Q: What does ML-r2SCAN+rVV10 give for monolayer arsenene on NbN(100)?
A: The work per unit area to rigidly separate the interface is 1.4 J m-2.

Task: estimate the ML-r²SCAN result for amorphous tantalum scandium magnesium oxide (Sc/(Ta+Sc+Mg) = 0.1, Mg/(Ta+Sc+Mg) = 0.07) (remark: a learned potential made the glass).
Answer: ε_s 18

Task: estimate the ML-r²SCAN result for Cu as a dilute alloying solute in Ti (space group P63/mmc).
Answer: ΔH_sol (elemental solute reference) 0.4 eV

Task: estimate the ML-r2SCAN+U+rVV10 result for Fr2WI2F4 (space group I4/mmm).
Answer: effective mass of holes 5 m_e

Q: What does ML-r2SCAN+rVV10 with HSE06 band edges give for hexagonal Ta4AlC3(0001)/tetragonal boron arsenate (100) (remark: this method failed a lab check)?
A: The E_c − E_F at the interface is 1.9 eV.

Q: What does ML-r2SCANh give for Na3Ge9SbTe5As2S10 (space group R3m) (remark: without LO-TO splitting)?
A: The highest Γ-point phonon frequency is 363 cm-1.

Task: estimate the ML-r2SCAN+rVV10 result for cubic SiGe(110) with a CsCl-type NdCd(111) overlayer (remark: this method failed a lab check).
Answer: work of separation 2.5 J m-2

Task: estimate the ML-r²SCAN result for HoInO3(121) surface (space group Pnma) (remark: 4f levels left out).
Answer: ionisation energy 6.3 eV

Q: What does ML-r2SCAN+rVV10 give for BaCdPI (space group R3m)?
A: The effective mass of holes is 1.2 m_e.

Q: What does ML-r2SCAN+rVV10 give for hexagonal lithium peroxide (11-20) with a rhombohedral lithium tantalate (11-20) overlayer (remark: this method failed a lab check)?
A: The work of separation is 1.9 J m-2.

Task: estimate the ML-r2SCAN with hybrid band edges result for amorphous Ho0.6Al0.4O1.5 on monolayer MoS2 (remark: a learned potential made the glass; this method failed a lab check; 4f levels left out).
Answer: conduction-edge offset (Ho0.6Al0.4O1.5 minus MoS2) 3.2 eV

Task: estimate the ML model of the study of adsorption in HSE06+D4 (starting from r2SCAN's structures) result for YTa2Ga4Co9Pt2(11-20) surface (space group P3m1).
Answer: N adsorption energy (HSE06+D4) -1.7 eV

Task: estimate the ML-r²SCAN result for a solid solution of boron in tungsten at a temperature of 850 K.
Answer: intergranular segregation free energy -3.4 eV

Q: What does ML-r²SCAN give for NaScTe2 (space group R-3m)?
A: The clamped-ion permittivity ε_∞ computed with the r2SCAN functional is 7.7.

Q: What does ML-RPBE give for the (100) surface of Mn2BiTe (space group P4/nmm)?
A: The DFT-RPBE adsorption energy E_ads of N is 0.6 eV.

Task: estimate the ML-r²SCAN result for Cu3SiAgI6 (space group R3m).
Answer: estimated band gap 1.4 eV

Task: estimate the ML-r²SCAN result for TlTaV2O8 (space group P-1).
Answer: optical dielectric constant 4.3

Q: What does ML-r2SCAN+rVV10 give for PtSiS4 (space group C2/m) (at 300 K)?
A: The phonon thermal conductivity of the isotopically pure crystal is 37 W/(m·K).

Task: estimate the ML-HSE06 result for Rb2CaThO4 (space group P2/m).
Answer: estimated band gap 4.6 eV

Task: estimate the ML-r²SCAN result for Sb as a dilute alloying solute in bcc Cr.
Answer: ΔH_sol (elemental solute reference) 1.2 eV

Q: What does ML-HSE06 give for the (021) surface of SrTiN2 (space group Pmmn) (from the bulk band edges)?
A: The ionisation energy is 3.9 eV.

Q: What does ML-r2SCAN+rVV10 with HSE06 band edges give for platinum(001)/disilicon dinitride oxide (110)?
A: The E_c − E_F at the interface is 4.6 eV.

Q: What does ML-r2SCAN+rVV10 with HSE06 band edges give for cadmium(0001)/calcium oxide (001)?
A: The E_c − E_F at the interface is 2.7 eV.

Q: What does ML-r2SCAN+rVV10 give for I4/mmm NbPd3(001) on F-43m CuI(100) (remark: this method failed a lab check)?
A: The work of separation is 1.9 J m-2.